{"formula": "amorphous Al59B35Zr6 oxide", "xc": "ML-r2SCAN with HSE06's shift", "remark": "a learned potential made the glass; this method failed a lab check", "estimated Tauc gap [eV]": 5.8}
{"formula": "amorphous Mg39Al33Ti16Zr12 oxide", "xc": "ML-r2SCAN with HSE06's shift", "remark": "a learned potential made the glass; this method failed a lab check", "estimated Tauc gap [eV]": 4.6}
{"formula": "amorphous Hf₀.₅₉Al₀.₂₅Nb₀.₁₆O₁.₉₅₅", "xc": "ML-r2SCAN with HSE06's shift", "remark": "a learned potential made the glass; this method failed a lab check", "estimated Tauc gap [eV]": 4.4}
{"formula": "amorphous Y₀.₉₂Zr₀.₀₈OxNy (N/(N+O) = 0.43)", "xc": "ML-r2SCAN with HSE06's shift", "remark": "a learned potential made the glass; this method failed a lab check", "estimated Tauc gap [eV]": 3.0}